Estimates, from a fitted model

The ML-estimated band gap of Pnma RbCaVO4 lies near 3.98 electron volts.